Predictions of a model fitted to DFT for real and hypothetical materials (not simulated directly)

We ran ML-r²SCAN on IrMoCo4Ga6Y2 (R-3m) and found that its E_form is -0.37 eV/atom.